Estimates for ideal, clean interfaces

Task: estimate the ML-predicted r²SCAN+rVV10 result for Pm-3m NbIr3(100) on I41/a BaWO4(001) (remark: this method failed a lab check: work of separation).
Answer: work of separation 1.88 J/m²

Task: estimate the ML-predicted r²SCAN+rVV10 result for cubic La$_2$O$_3$(110)/ZnSe(110).
Answer: work of separation 1.19 J/m²

Task: estimate the ML-predicted r²SCAN+rVV10 result for Ti$_2$O(0001)/MoN(10-11).
Answer: work of separation 5.43 J/m²

Q: What does ML-predicted r²SCAN+rVV10 give for Fd-3m NdPt2(111) on P21/m Pt6Si5(001)?
A: The work of separation is 3.38 J/m².

Task: estimate the ML-predicted r²SCAN+rVV10 result for RhSi(110)/Ca$_3$BiN(110) (remark: this method failed a lab check: work of separation).
Answer: work of separation 2.05 J/m²

Q: What does ML-predicted r²SCAN+rVV10 give for R-3m Ca2AsI(0001) on P-62m CaP(10-10)?
A: The work of separation is 0.72 J/m².

Q: What does ML-predicted r²SCAN+rVV10 give for SiTe$_2$(10-10)/Bi$_2$O$_2$Se(112) (remark: this method failed a lab check: work of separation)?
A: The work of separation is 0.36 J/m².

Task: estimate the ML-predicted r²SCAN+rVV10 result for R-3m KDyS2(0001) on Fm-3m Rb2SnCl6(110).
Answer: work of separation 0.27 J/m²

Q: What does ML-predicted r²SCAN+rVV10 give for Ca(111) on B-ended MgB2(10−14) (aluminium diboride structure) (remark: this method has passed no lab check, and failed one on pairs that react)?
A: The work of separation is 1.99 J/m².

Task: estimate the ML-predicted r²SCAN+rVV10 result for NdB$_6$(111)/TiTe$_2$(0001).
Answer: work of separation 0.49 J/m²

Task: estimate the ML-predicted r²SCAN+rVV10 result for Pt$_2$B(0001)/Cd$_2$GeAs$_4$(100) (remark: this method failed a lab check: work of separation).
Answer: work of separation 1.73 J/m²

Task: estimate the ML-predicted r²SCAN+rVV10 result for Al(100)/MoSe$_2$(0001) (remark: this method failed a lab check: work of separation).
Answer: work of separation 0.42 J/m²